Estimates from a network trained on simulations for real and hypothetical materials:

formula & space group & theory & plasma frequency [eV] \\
\hline
Ho5 In3 & P6_3/mcm, hexagonal & ML-r2SCAN & 1.83 \\